Surrogate-model predictions

ML-estimated r2SCAN+rVV10 gives hexagonal Ti (10-10)/hexagonal Pd2Ge (11-21) a work of separation of 4.11 J/m^2.
ML-estimated r2SCAN+rVV10 gives hexagonal Hf2S (0001)/SiO2 (101) (I-42d) (remark: this method failed a lab check: work of separation) a work of separation of 2.97 J/m^2.
ML-estimated r2SCAN+rVV10 predicts that the Fe (110)/Sr-terminated cubic perovskite-type SrMoO3 (001) interface (remark: this method has passed no lab check, and failed one on pairs that react) has a work of separation of 1.39 J/m^2.
ML-estimated r2SCAN+rVV10 predicts that rhombohedral ZrCl2 (0001)/orthorhombic Ag2SO4 (001) has a work of separation of 0.42 J/m^2.